Estimated by a model fitted to DFT

estimated HSE06 gives a defect pair of C substituting for N and Sn substituting for Si (C_N–Sn_Si) in orthorhombic disilicon dinitride oxide (Si2N2O) [No. 36] (remark: shallow levels aren't counted) a transition level ε(1-/3-) measured down from the CBM of 0.9 eV.